ML-r2SCAN0 gives PbK<sub>2</sub>F<sub>6</sub> [P-3m1] (remark: without LO-TO splitting) an ω<sub>max</sub>(Γ) of 540 cm-1.